Estimated by a model fitted to DFT

When an anti-ThCr2Si2-type La2BiO2(101)/δ-ZnCl2(110) stack is calculated with ML-predicted r²SCAN+rVV10 (remark: this method failed a lab check: work of separation), the work of separation W_sep is 1.1 J m-2.
We ran ML-predicted r²SCAN+rVV10 on an antiperovskite Ti3InN(110)/monoclinic TaAs2(20-1) stack and found that its work of separation W_sep is 3.6 J m-2.
When the Y(0001)–Nb2O5(111) interface is calculated with ML-predicted r²SCAN+rVV10 (remark: this method failed a lab check: a work of adhesion's change between two substrates), the work of separation W_sep is 3.8 J m-2.
When a tetragonal ZnGeP2(110)/cubic LuNiSb(110) stack is calculated with ML-predicted r²SCAN+rVV10, the work of separation W_sep is 1.8 J m-2.
We ran ML-predicted r²SCAN+rVV10 on a cubic SrTl(110)/tetragonal Sn(100) stack and found that its work of separation W_sep is 1.3 J m-2.
When a rhombohedral NaLuS2(0001)/cubic CdF2(111) stack is calculated with ML-predicted r²SCAN+rVV10, the work of separation W_sep is 0.6 J m-2.
We ran ML-predicted r²SCAN+rVV10 on a cubic Ni3Ge(100)/hexagonal WN(10-10) stack and found that its work of separation W_sep is 3.5 J m-2.
We ran ML-predicted r²SCAN+rVV10 on a tetragonal Mn2Au(001)/cubic MgAu(111) stack and found that its work of separation W_sep is 2.4 J m-2.
When the Mg(0001)–Ru-terminated RuSi(111) interface is calculated with ML-predicted r²SCAN+rVV10 (remark: this method has passed no lab check, and failed one on pairs that react), the work of separation W_sep is 2.7 J m-2.
When Fd-3m YPt2(100) on Cmc21 Rb2Se3(010) is calculated with ML-predicted r²SCAN+rVV10 (remark: this method failed a lab check: work of separation), the work of separation W_sep is 1.5 J m-2.
When Ni(001) on Re-ended ReB2(0001) (rhenium diboride structure) is calculated with ML-predicted r²SCAN+rVV10 (remark: this method has passed no lab check, and failed one on pairs that react), the work of separation W_sep is 5.6 J m-2.
We ran ML-predicted r²SCAN+rVV10 on Fd-3m LiZn(100) on Fm-3m Cu(111) and found that its work of separation W_sep is 2.4 J m-2.
When a rhombohedral HgIn(01-12)/CaCu5-type ThIr5(10-10) stack is calculated with ML-predicted r²SCAN+rVV10, the work of separation W_sep is 2.5 J m-2.
We ran ML-predicted r²SCAN+rVV10 on a cubic Ir(110)/tetragonal Sm2O2Te(103) stack (remark: this method failed a lab check: work of separation) and found that its work of separation W_sep is 2.2 J m-2.
When a trigonal CaSb2O6(10-12)/orthorhombic K2S3(010) stack is calculated with ML-predicted r²SCAN+rVV10, the work of separation W_sep is 0.9 J m-2.
We ran ML-predicted r²SCAN+rVV10 on an orthorhombic ZrPtGe(100)/cubic KBr(110) stack (remark: this method failed a lab check: work of separation) and found that its work of separation W_sep is 0.7 J m-2.
We ran ML-predicted r²SCAN+rVV10 on Fd-3m TiW(100) [bcc (100)] on Pm-3m YAg(111) and found that its work of separation W_sep is 2.6 J m-2.
When a L10 MnPt(101)/AuCu3-type TmIn3(111) stack is calculated with ML-predicted r²SCAN+rVV10, the work of separation W_sep is 2.6 J m-2.
When a hexagonal Zr5Si3(10-10)/hexagonal Ru(0001) stack is calculated with ML-predicted r²SCAN+rVV10, the work of separation W_sep is 4.8 J m-2.
We ran ML-predicted r²SCAN+rVV10 on a hexagonal MoC(10-10)/tetragonal Ag4SiO4(111) stack (remark: this method failed a lab check: work of separation) and found that its work of separation W_sep is 1.5 J m-2.
We ran ML-predicted r²SCAN+rVV10 on a hexagonal V2AlC(0001)/tetragonal Ta2B(101) stack and found that its work of separation W_sep is 4.9 J m-2.
When a cubic LiZn(100)/hexagonal Pd2Si(10-10) stack is calculated with ML-predicted r²SCAN+rVV10, the work of separation W_sep is 2.6 J m-2.
We ran ML-predicted r²SCAN+rVV10 on a cubic YMg(100)/monoclinic CoGe(001) stack and found that its work of separation W_sep is 3.8 J m-2.
When Fm-3m LaSe(100) on R-3 MgTiO3(0001) is calculated with ML-predicted r²SCAN+rVV10 (remark: this method failed a lab check: work of separation), the work of separation W_sep is 1.5 J m-2.